Surrogate-model predictions

| compound | theory | remark | result |
|---|---|---|---|
| monoclinic Pd7Se2(10-1)/TiO2(112) [I41/amd] | ML-r2SCAN+rVV10 | this method failed a lab check: work of separation | interface separation energy 0.8 J/m^2 |
| AlB2-type ThNi2(10-10)/hexagonal MoTe2(0001) | ML-r2SCAN+rVV10 | this method failed a lab check: work of separation | interface separation energy 1.4 J/m^2 |
| face-centered cubic Pt(111)/tetragonal GeO2(110) | ML-r2SCAN+rVV10 | this method failed a lab check: work of separation | interface separation energy 1 J/m^2 |
| cubic InSb(100)/rhombohedral Ba2PCl(10-14) | ML-r2SCAN+rVV10 | - | interface separation energy 0.8 J/m^2 |
| orthorhombic ZrGe2(001)/cubic MgPd(110) | ML-r2SCAN+rVV10 | - | interface separation energy 2.1 J/m^2 |
| tetragonal InGaP2(100) [zincblende (110)]/orthorhombic AlGaN2(100) [wurtzite (11-20)] | ML-r2SCAN+rVV10 | - | interface separation energy 1.3 J/m^2 |
| rutile-type IrO2(100)/chalcopyrite AgAlTe2(110) | ML-r2SCAN+rVV10 | this method failed a lab check: work of separation | interface separation energy 1.6 J/m^2 |
| bct In(110)/zircon-type ZrSiO4(110) | ML-r2SCAN+rVV10 | this method failed a lab check: work of separation | interface separation energy 0.4 J/m^2 |
| I222 Ag2BaSnS4(001) on Pm-3m CsAu(110) | ML-r2SCAN+rVV10 | - | interface separation energy 0.4 J/m^2 |
| Pm-3m HoTl(100) on P4/nmm SmSF(001) | ML-r2SCAN+rVV10 | this method failed a lab check: work of separation | interface separation energy 2.2 J/m^2 |
| cubic Co2MnSi(111)/body-centered cubic Ta(110) | ML-r2SCAN+rVV10 | - | interface separation energy 4.9 J/m^2 |
| Pb(111) on α-cristobalite-type SiO2(111) | ML-r2SCAN+rVV10 | this method failed a lab check: a work of adhesion's change between two substrates | work of interfacial separation per unit area 0.4 J/m^2 |